| compound | method | remark | result |
|---|---|---|---|
| AlGaAs (Al fraction 0.625)/InAlAs (In fraction 0.4375) interface on a (001) GaAs substrate | ML-HSE06+SOC | this method failed a lab check | VBO (Al₀.₆₂₅Ga₀.₃₇₅As relative to In₀.₄₃₇₅Al₀.₅₆₂₅As) -0.18 eV |
| InGaAs (In fraction 0.875)/GaAs interface on a (001) InP substrate | ML-HSE06+SOC | this method failed a lab check | VBO (In₀.₈₇₅Ga₀.₁₂₅As relative to GaAs) -0.05 eV |